Surrogate-model predictions

When the Be–F complex (Be(Si)–F(N)) in Si2N2O (Cmc21) is calculated with ML-predicted DFT-HSE06, the binding energy (positive if they attract) (between neutral defects) is 7.46 eV.

We ran surrogate DFT-HSE06 on Na on In's site next to P on In's site in zinc-blende InP (F-43m) and found that its binding energy (positive if they attract) (Na_In(-1) + P_In(+2) → Na_In–P_In(+1)) is 1.08 eV.

When the In–S complex (In(Al)–S(O)) in rhombohedral LaAlO3 is calculated with ML-predicted DFT-HSE06, the binding energy (positive if they attract) (Fermi level at the valence band's top) is 0.06 eV.

We ran ML-predicted DFT-HSE06 on Be on C's site next to Cl on C's site in 4H-SiC (P63mc) and found that its binding energy (positive if they attract) (between neutral defects) is 4.62 eV.